Machine-learning estimates for known or invented materials.

We ran ML-r2SCAN+U on F8 Fe3 Li2 [P1̄] (at a temperature of 300 K) and found that its lattice thermal conductivity without isotope scattering is 4 W/mK. We ran ML-DFT-r2SCAN on Mg1 O3 Zn2 [P3m1] (at a temperature of 300 K) and found that its lattice thermal conductivity without isotope scattering is 39 W/mK. When Pb2 S7 Sb2 [Ima2] (at a temperature of 300 K) is calculated with ML-DFT-r2SCAN, the lattice thermal conductivity without isotope scattering is 0.5 W/mK. We ran ML-DFT-r2SCAN on Mo10 Re2 S10 Se6 Sn1 Th1 [P1̄] (temperature: 300) and found that its lattice contribution to the thermal conductivity at 300 K (directional average, single isotope per element, r2SCAN + BTE) is 1.1 W/mK.